Properties predicted by machine learning for possibly hypothetical materials (not calculations)

We ran ML-r2SCAN+rVV10 on La2Y6Cu2Se10S3 (space group P3) and found that its frequency of the highest phonon mode is 312 cm^-1.